# Values estimated by a neural network for materials that may not exist (not first-principles results)

ML-r²SCAN gives CdMo on amorphous Al2O3 (remark: a learned potential made the glass; this method failed a lab check) a Φ$_m$,eff of 3.9 eV.
ML-r2SCAN+rVV10 predicts that Nb4Zn2Al (Fd-3m) has a bulk modulus of 162 GPa.
ML-r2SCAN+rVV10 gives NaHg$_2$F$_8$ (C2/m, #12) a predicted band gap of 0.0 eV.
ML-r2SCAN with hybrid band edges gives the GaN/a-Ge$_{0.8}$Y$_{0.2}$O$_{1.9}$ interface (remark: a learned potential made the glass; this method failed a lab check) a band offset CBM(insulator) − CBM(semiconductor) of 1.1 eV.
ML-r2SCAN with HSE06 band edges predicts that a beryllium atom occupying an aluminum lattice site in ordered Ga$_{0.25}$Al$_{0.75}$N (Pm, #6) (in the growth that favours it most) (remark: further charges may be stable) has a defect formation energy E^f for a mid-gap Fermi level of 1.1 eV.
ML-r2SCAN+rVV10 predicts that a-Si$_{0.78}$H$_{0.22}$ (1.947 g/cc) (remark: a learned potential made the glass) has a ΔE$_{form}$ of 0.2 eV atom⁻¹.
ML-r²SCAN gives the (10-11) surface of HgTc2O8 (P-3m1) (from the bulk band edges) a VBM depth below vacuum of 8.6 eV.
ML-r2SCAN+rVV10 predicts that Ga(010) on a Ti-terminated 211 MAX-type Ti$_2$GaC(0001) substrate (remark: this method failed a lab check) has a work of separation of 3.7 J m-2.